Estimated by a model fitted to DFT

| compound | theory | remark | work of separation [J/m²] |
|---|---|---|---|
| F-43m CuBr(111)A on Fm-3m Li3Sb(111) | ML-predicted r2SCAN+rVV10 | - | 0.74 |
| WB2(0001) [P63/mmc] grown on TiIr3(111) [Pm-3m] | ML-predicted r2SCAN+rVV10 | - | 6.01 |
| Fm-3m KI(100) on R-3c InF3(10-14) | ML-predicted r2SCAN+rVV10 | - | 0.71 |
| VN(100) [Fm-3m] grown on SrIn2P2(0001) [P63/mmc] | ML-predicted r2SCAN+rVV10 | this method failed a lab check: work of separation | 1.38 |
| BaZnOS(010) [Cmcm] grown on ZnIn2Te4(001) [I-4] | ML-predicted r2SCAN+rVV10 | - | 0.46 |
| Ti3AlN(111) [Pm-3m] grown on Mo2N(101) [I41/amd] | ML-predicted r2SCAN+rVV10 | - | 4.5 |
| Ir(001) deposited on TaN-terminated tungsten carbide-structured TaN(10−11) | ML-predicted r2SCAN+rVV10 | this method has passed no lab check, and failed one on pairs that react | 4.65 |
| Ni(111) deposited on Sr-terminated SrHfO3(101) | ML-predicted r2SCAN+rVV10 | this method failed a lab check: a work of adhesion's change between two substrates | 1.43 |
| SrS(100) [Fm-3m] grown on BaBr2(100) [Pnma] | ML-predicted r2SCAN+rVV10 | - | 0.34 |
| Pm-3m Sc3InN(110) on Pnnm In4Te3(010) | ML-predicted r2SCAN+rVV10 | this method failed a lab check: work of separation | 1.32 |
| Zr2Se(100) [Pnnm] grown on Nb3Pt(110) [Pm-3n] | ML-predicted r2SCAN+rVV10 | - | 2.71 |
| ScF3(110) [Pm-3m] grown on AlInN2(100) [Pmc21] [wurtzite (11-20)] | ML-predicted r2SCAN+rVV10 | - | 1.9 |
| Cmmm Nb5B6(010) on Pbca HfO2(010) | ML-predicted r2SCAN+rVV10 | this method failed a lab check: work of separation | 2.9 |
| CoGe2(110) [Cmce] grown on PdCu3(100) [Pm-3m] | ML-predicted r2SCAN+rVV10 | - | 3 |
| ZnCl2(100) [Pna21] grown on MnS(100) [Fm-3m] | ML-predicted r2SCAN+rVV10 | - | 0.61 |
| Cu(111) [Fm-3m] grown on BaZnOS(110) [Cmcm] | ML-predicted r2SCAN+rVV10 | this method failed a lab check: work of separation | 1.35 |